Rough figures, taken from calculations and perturbed at random.

We report the approximate r2SCAN+rVV10 with HSE06 band edges E_c(B6As) - E_c(InAs) for a film of B6As(10-11) on InAs(110) as 2.19 eV.
The entry for Pca21 HfO2(110) on Ia-3 Sc2O3(110) records the approximate r2SCAN+rVV10 with HSE06 band edges E_c(HfO2) - E_c(Sc2O3) as about 0.5 eV.
Note that the approximate r2SCAN+rVV10 with HSE06 band edges E_c(BaTiO3) - E_c(Bi2Se3) for P4mm BaTiO3(110) on R-3m Bi2Se3(0001) is 1.9 eV.
The predicted E_c(YN) - E_c(Ba2HfS4) for a film of YN(100) on Ba2HfS4(001), using approximate r2SCAN+rVV10 with HSE06 band edges, is 0.91 eV.
Question: For P-3m1 SnSe2(0001) on I41/amd ZrSiO4(100), what is the E_c(SnSe2) - E_c(ZrSiO4) in approximate r2SCAN+rVV10 with HSE06 band edges? Answer: about -2.48 eV.
In approximate r2SCAN+rVV10 with HSE06 band edges, the E_c(MgF2) - E_c(ZrO2) associated with a film of MgF2(110) on tetragonal ZrO2(100) is about 0.94 eV.
The approximate r2SCAN+rVV10 with HSE06 band edges E_c(HfO2) - E_c(Be2C) for a film of cubic HfO2(111) on Be2C(111) is -0.3 eV.
Approximate r2SCAN+rVV10 with HSE06 band edges | a film of Bi2MgO6(100) on AlN(10-10) | E_c(Bi2MgO6) - E_c(AlN) | -5.06 eV
Going by approximate r2SCAN+rVV10 with HSE06 band edges, the E_c(Bi2O2Se) - E_c(Si) for a film of Bi2O2Se(101) on Si(111) should be -1.93 eV.
What does approximate r2SCAN+rVV10 with HSE06 band edges give for the E_c(MgTi2O5) - E_c(Ca3VN3) of Cmcm MgTi2O5(110) on Cmcm Ca3VN3(100)? -0.49 eV.
If approximate r2SCAN+rVV10 with HSE06 band edges is used for Pmn21 Ag3PSe4(010) on I4/mmm Nd2O2Te(101) (remark: 4f levels left out), the resulting E_c(Ag3PSe4) - E_c(Nd2O2Te) is about -1.7 eV.
Note that the approximate r2SCAN+rVV10 with HSE06 band edges E_c(RbCl) - E_c(CuAlS2) for a film of RbCl(110) on CuAlS2(110) is 1.32 eV.
Applied to a film of Li3TaO4(001) on monoclinic Ga2O3(100), approximate r2SCAN+rVV10 with HSE06 band edges gives the E_c(Li3TaO4) - E_c(Ga2O3) as 2.5 eV.
